Estimated by a model fitted to DFT

compound	case	functional	binding energy for Al_Hf(-1) + v_Hf(0) → Al_Hf–v_Hf(-1) [eV]
monoclinic HfO2	single Hf vacancy immediately neighbouring Al substituting for Hf	ML-estimated HSE06	0.77